Estimates, from a fitted model

Columns: ML-estimated band gap energy [eV]; ML-estimated melting point [K]; ML-estimated thermal conductivity [W/(m K)]
In2HgO4 = 2.37 1652 6.7
K2TiTl2S4 = 2.20 992 0.60
PtC4O4Br6 = 2.63 408 1.65
Co0.9Fe0.1SiO3 = 3.45 1517 3.80
ZnSi2Ag2Se6 (Cc, #9) = 2.39 1067 0.468
Rb12Cu4Te3O19 = 2.13 1159 1.56
YFe4Cu3S2.4O9.6 = 1.14 1325 3.05
DyTlSe2 = 1.49 1559 1.07
Nd5IO7 = 4.32 2369 2.34
CsDyHgSe3 = 2.46 1269 0.58
TlVS2 = 0.72 1274 1.30
Hf2Ni4SeS7 = 0.83 1473 2.18
MoWO5 = 1.34 1532 5.3
Bi25Fe0.56Ho0.44O39 = 2.83 1154 1.15
Rb2Be2Sn2O7 (Pnn2, #34) = 4.04 1501 2.30
KMo2P2O11 = 2.00 1077 3.02
Li1.4H0.6CdSiS4 (Pmn21, #31) = 3.66 1087 1.73
Sb3Zn3Tb = 0.15 1119 2.07
NaMg0.4Cd0.6P = 1.45 1179 2.03
GdYS3 = 2.17 1818 1.35
K0.8Ca0.09Ge1.91Ga0.2N3 = 3.26 1531 6.7
ZrClO = 1.41 1363 4.40
Rb2Al3I3Cl8 = 5.47 488 0.61
Ge0.03H8C9.97 = 3.38 451 5.1
AsSe0.98Te0.02 = 1.64 630 1.06
ReTeSe0.25S0.75 = 0.89 1596 5.4
Pb3As2S8 = 1.86 906 0.81
Ca4Si6Ba6Cl2O21 = 6.22 1929 1.63
CsPbI2.1Br0.9 = 1.96 768 0.237
Rb1.1K0.9TeSe4 (C2/m, #12) = 1.69 695 0.63
Ba2.85Sr0.15S4I2 = 2.73 1227 0.78
Cu1.69Zn0.31O = 1.98 1345 2.54